Approximate values from a learned model for known or invented materials (not first-principles results)

We ran ML-r²SCAN on AlY4Ge3 (space group #25) and found that its incompressibility is 82 GPa.